Predictions of a model fitted to DFT for known or invented materials (not simulated directly):

| Formula | Symmetry | Case | Method | Remark | Donor ionization energy (+/0) [eV] |
|---|---|---|---|---|---|
| erbium sesquisulfide | Fddd, #70 | Br on the S site (Br(S)) | ML-HSE | further charges may be stable; 4f levels left out | 0.0 |
| Ba₂GaNbO₆ | Fm3̄m, #225 | Ni on the Ba site (Ni(Ba)) | ML-DD-RSH-CAM | further charges may be stable | 4.3 |
| CuMg₂BiS₄ | I4̄2m, #121 | antisite Cu on the Mg sublattice (Cu(Mg)) | ML-DD-RSH-CAM | further charges may be stable | 1.9 |
| CuZn₂InS₄ | I4̄2m, #121 | Al on the Zn site (Al(Zn)) | ML-r2SCAN with HSE06 band edges | further charges may be stable | 0.0 |
| Hf₃O₃N₂ | Cm, #8 | Ta on the Hf site (Ta(Hf)) | ML-HSE | further charges may be stable | 0.9 |
| TaRuAs | F4̄3m, #216 | S on the As site (S(As)) | ML-DD-RSH-CAM | further charges may be stable | 0.0 |
| BeSiAs₂ | Fmmm, #69 | vacancy on the As sublattice (V(As)) | ML-HSE | further charges may be stable | 0.8 |
| Ga₂NP | R3m, #160 | N interstitial (Nᵢ) | ML-HSE | further charges may be stable | 1.1 |